Learned estimates of DFT results for possibly hypothetical materials (not first-principles results):

ML-DFT-r2SCAN run on B2SiTi5 in I4/mcm, #140, (1 1 2) surface finished: surface energy = 2.41 J/m^2
ML-r²SCAN+U run on Cr8Hf7SnF48 in I4/mmm, (001) surface finished: surface energy = 0.26 J/m^2
ML-DFT-r2SCAN run on InLa2Rh3 in R-3m, #166, (11-23) surface finished: surface energy = 1.17 J/m^2
ML-DFT-r2SCAN run on Ge3NiY2 in P6/mmm, #191, (0001) surface finished: surface energy = 1.54 J/m^2
ML-DFT-r2SCAN run on Ti2V5W in R-3m, #166, (20-25) surface finished: surface energy = 2.49 J/m^2
ML-DFT-r2SCAN run on ClFO2Sb2 in Pc, #7, (0 1 0) surface finished: surface energy = 0.17 J/m^2
ML-DFT-r2SCAN run on MnGe (manganese monogermanide) in P4/mmm, #123, (1 1 0) surface finished: surface energy = 0.86 J/m^2
ML-r²SCAN+rVV10 run on BLu3O6 in P21/c, #14, (1 1 0) surface finished: surface energy = 1.53 J/m^2
ML-r²SCAN+D4 run on AlGeO5Y in Pbam, #55, (1 1 1) surface finished: surface energy = 1.63 J/m^2
ML-DFT-r2SCAN run on Sc(OH)3 (scandium trihydroxide) in R-3, #148, (10-14) surface finished: surface energy = 0.59 J/m^2
ML-DFT-r2SCAN run on AuLiZn2 in Fm-3m, #225, (3 1 1) surface finished: surface energy = 1.02 J/m^2
ML-DFT-r2SCAN run on AsCoK in P4/nmm, #129, (0 0 1) surface finished: surface energy = 0.11 J/m^2